InP/In0.1875Ga0.8125As0.0625P0.125Sb0.8125 heterojunction on GaSb(001) by ML-HSE06 + SOC (remark: this method failed a lab check) => conduction band offset (In0.1875Ga0.8125As0.0625P0.125Sb0.8125 relative to InP) 0.21 eV
Mg0.9375Zn0.0625S/Ge0.875Si0.125 heterojunction on ZnSe(001) by ML-HSE06 + SOC (remark: this method failed a lab check) => conduction band offset (Si0.125Ge0.875 relative to Zn0.0625Mg0.9375S) -0.43 eV